Surrogate-model predictions

1. XeF3 (11-1) [P2_1/c] on a BeF2 (10-11) [P3_121] substrate: ML-predicted r2SCAN+rVV10 work of separation 0.57 J/m²
2. TaN (10-11) [P-62m] on a TiSi2 (021) [Cmcm] substrate: ML-predicted r2SCAN+rVV10 work of separation 2.6 J/m²
3. R-3m Ti5Al2C3(0001) on I4/mmm Ca2ZnN2(001): ML-predicted r2SCAN+rVV10 (remark: this method failed a lab check: work of separation) work of separation 3.59 J/m²
4. P63/mmc C(0001) on P-3m1 Hf2N2S(0001): ML-predicted r2SCAN+rVV10 (remark: this method failed a lab check: work of separation) work of separation 0.42 J/m²
5. AuSn (10-10) [P6_3/mmc] on an Al (100) [Fm-3m] substrate: ML-predicted r2SCAN+rVV10 work of separation 1.35 J/m²
6. Pbca ZnSb(100) on I41/a BaMoO4(001): ML-predicted r2SCAN+rVV10 work of separation 0.22 J/m²
7. La10Si8O3 (10-10) [P6/mmm] on a PrPt2 (111) [Fd-3m] substrate: ML-predicted r2SCAN+rVV10 work of separation 2.61 J/m²
8. Mo2N (101) [I4_1/amd] on a ScPtSb (110) [F-43m] substrate: ML-predicted r2SCAN+rVV10 (remark: this method failed a lab check: work of separation) work of separation 3.14 J/m²
9. ZnCl2 (010) [Pna2_1] on a ZrO2 (100) [P4_2/nmc] substrate: ML-predicted r2SCAN+rVV10 work of separation 0.96 J/m²
10. Sc (0001)/scheelite-type PbWO4 (001) stack: ML-predicted r2SCAN+rVV10 (remark: this method failed a lab check: a work of adhesion's change between two substrates) work of separation 2.69 J/m²
11. Pt2Si (101) [I4/mmm] on an AgInS2 (110) [I-42d] substrate: ML-predicted r2SCAN+rVV10 (remark: this method failed a lab check: work of separation) work of separation 1.39 J/m²
12. F-43m ZnTe(110) on Fm-3m GeTe(100): ML-predicted r2SCAN+rVV10 work of separation 0.43 J/m²
13. Pm-3m Ni3Si(111) on P6/mmm SrAg5(0001): ML-predicted r2SCAN+rVV10 work of separation 2.58 J/m²
14. AuSn (10-10) [P6_3/mmc] on a Rh2P (111) [Fm-3m] substrate: ML-predicted r2SCAN+rVV10 work of separation 1.92 J/m²
15. Na (100) [Im-3m] on a WB2 (0001) [P6_3/mmc] substrate: ML-predicted r2SCAN+rVV10 work of separation 1.51 J/m²
16. Co2Si (001) [Pnma] on a V2C (110) [Pbcn] substrate: ML-predicted r2SCAN+rVV10 work of separation 5.62 J/m²
17. BN (0001) [P6_3/mmc] on a RbIO3 (11-20) [R3m] substrate: ML-predicted r2SCAN+rVV10 work of separation 0.29 J/m²
18. In (101) [I4/mmm] on a Ga4GeO8 (20-1) [C2/m] substrate: ML-predicted r2SCAN+rVV10 (remark: this method failed a lab check: work of separation) work of separation 0.62 J/m²
19. Nb5N6 (0001) [P6_3/mcm] on a Ta5N6 (0001) [P6_3/mcm] substrate: ML-predicted r2SCAN+rVV10 work of separation 5.54 J/m²
20. ScPt3 (100) [Pm-3m] on a Hf3Ge (100) [P4_2/n] substrate: ML-predicted r2SCAN+rVV10 work of separation 5 J/m²
21. NaLuS2 (10-14) [R-3m] on a NaInS2 (10-14) [R-3m] substrate: ML-predicted r2SCAN+rVV10 work of separation 1.12 J/m²
22. CoAl(110) on PdSi(011) (MnP structure): ML-predicted r2SCAN+rVV10 (remark: this method has passed no lab check, and failed one on pairs that react) work of separation 2.99 J/m²
23. YAg (110) [Pm-3m] on a Zr2Se (100) [Pnnm] substrate: ML-predicted r2SCAN+rVV10 work of separation 1.77 J/m²
24. Pd (100) [Fm-3m] on a MoB (001) [I4_1/amd] substrate: ML-predicted r2SCAN+rVV10 work of separation 4.31 J/m²